an ML model of the study of a defect (r2SCAN, against HSE06's band edges) predicts that Liᵢ in CoAs₃ (cobalt triarsenide) (Im3̄) (remark: further charges may be stable) has a formation energy of the defect with the Fermi level at mid-gap, under growth conditions that favour it of 0.95 eV.

ML-r2SCAN+rVV10 predicts that In₂Zn₃Rb₁₈Te₉As₈ (P2₁/c) has a conduction-band effective mass of 1.19 m_e.

ML-r2SCAN with HSE06 band edges predicts that TaCr₂ on top of AlGaN₂ (0001̄) (remark: this method failed a lab check) has an n-type Schottky barrier of 1.55 eV.

ML-DFT (r2SCAN) gives Pd₅ZrS (P4/mmm) a bare plasma frequency ω_pl of 2.84 eV.

ML-DFT (r2SCAN) predicts that Cu2ZnCl4 (I-42m) has a formation energy from the elements of -0.92 eV per atom.

ML-DFT (r2SCAN) gives neutral V(Al) in Co₃Al (P4/mmm) (Al-rich) a formation energy E_f of 2.63 eV.

ML-DFT (r2SCAN) gives Tb on BP(001) an interfacial energy of -1.13 J/m2.

ML-r2SCAN+rVV10 gives an AlBaNaS₃(100) slab (Pnma) a γ_surf of 0.59 J/m2.

ML-r2SCAN with hybrid band edges predicts that amorphous Be0.7Si0.3O1.3 on monolayer MoS2 (remark: a learned potential made the glass; this method failed a lab check) has a conduction band discontinuity (Be₀.₇Si₀.₃O₁.₃ relative to MoS₂) of 3.30 eV.

ML-HSE06 + SOC gives the ZnSeTe (Te fraction 0.25)/ZnMgSe (Zn fraction 0.1875) interface, strained to InAs (110) (remark: this method failed a lab check) a valence band offset of ZnSe₀.₇₅Te₀.₂₅ with respect to Zn₀.₁₈₇₅Mg₀.₈₁₂₅Se of 1.06 eV.

ML-hybrid DFT (HSE06) gives Lu₇Nb₇H₁₆C₁₁O₃₃ (P1) a predicted band gap of 2.04 eV.

ML-r2SCAN+rVV10 predicts that Fm-3m Pt(100) on Pm-3m Sc3InN(111) (remark: this method failed a lab check) has a work of separation of 5.68 J/m2.